Q: What does ML-r2SCAN+rVV10 give for melt-quenched amorphous Si-Al-P-O-N (cation ratio Si:Al:P = 62:27:11, N/(N+O) = 0.31) (remark: a learned potential made the glass)?
A: The E is 130 GPa.

Task: estimate the ML-r2SCAN+rVV10 result for melt-quenched amorphous InWGeOx (In:W:Ge = 51:28:21) (remark: a learned potential made the glass).
Answer: E 73 GPa

Task: estimate the ML-r2SCAN+rVV10 result for melt-quenched amorphous Al-Hf-Sr-O-N (cation ratio Al:Hf:Sr = 73:19:8, N/(N+O) = 0.46) (remark: a learned potential made the glass).
Answer: E 161 GPa

Q: What does ML-r2SCAN+rVV10 give for amorphous Y53Pm47 oxynitride with 5% N (remark: a learned potential made the glass)?
A: The E is 97 GPa.

Q: What does ML-r2SCAN give for a-Ni–Fe (77 at.% Ni and 23 at.% Fe) (remark: a learned potential made the glass; the modulus is about 15% above a fully relaxed glass's)?
A: The E is 135 GPa.

Task: estimate the ML-r2SCAN+rVV10 result for amorphous Si57Bi29K14 oxide (remark: a learned potential made the glass).
Answer: E 47.3 GPa

Q: What does ML-r2SCAN+rVV10 give for melt-quenched amorphous Ta–Sb–Se (6 at.% Ta, 87 at.% Sb and 7 at.% Se) (remark: a learned potential made the glass)?
A: The E is 32.9 GPa.

Q: What does ML-r2SCAN+rVV10 give for melt-quenched amorphous ZrSrAlBOx (Zr:Sr:Al:B = 37:29:28:6) (remark: a learned potential made the glass)?
A: The E is 91 GPa.